# Values estimated by a neural network for possibly hypothetical materials

We ran ML-r2SCAN meta-GGA on B-doped Rh at 500 K and found that its free energy of solute segregation to grain boundaries is -1.21 eV.
We ran ML-r2SCAN meta-GGA on Sc2Cu3Zn8Al6 in Amm2 and found that its electrical resistivity at 300 K is 20.0 uOhm cm.